Surrogate-model predictions

compound	method	work of separation [J m-2]
P42/mnm Ti2N(111) on P-3m1 HfTe2(0001)	estimated r²SCAN+rVV10	1.51